Estimates, from a fitted model

Columns: ML-estimated lattice constant a [Å]; ML-estimated incompressibility [GPa]
hexagonal Al0.8556Ga0.0744B2 (P6/mmm, no. 191): 3.210 170
tetragonal Zn2CuO2F2 (I4/mmm, no. 139): 5.565 120
Ti0.05Al0.95Zn3N (Pm-3m): 4.913 110
tetragonal Na2PH4ClO4 (P4/nmm, no. 129): 8.35 27
YAgZnAs2 (P-3m1): 4.194 68
tetragonal BaRh1.88Ir0.12P2 (I4/mmm, no. 139): 3.947 90
tetragonal PrRb0.072Ni0.648Bi1.91 (P4/nmm, no. 129): 5.277 66
tetragonal Er0.39Gd0.61VO4 (I41/amd, no. 141): 7.16 130
hexagonal SrYGe4N7 (P63mc, no. 186): 6.44 150
ErRu2Ge2 (I4/mmm): 4.170 140
cubic Ta0.335Nb0.335Hf0.1012Ni0.0088Zr0.11Ti0.11 (Im-3m, no. 229): 3.827 140
tetragonal Dy3Cr29Si4Sb10 (P4/nmm, no. 129): 7.12 110
rhombohedral Sn3AsInTe6 (R-3m, no. 166): 4.446 35
cubic LiCd13 (Fm-3c, no. 226): 9.91 47
cubic Mg1.98Li0.02Si0.9Sn0.1 (Fm-3m, no. 225): 6.78 53
tetragonal ZrFe10Au2 (I4/mmm, no. 139): 6.88 150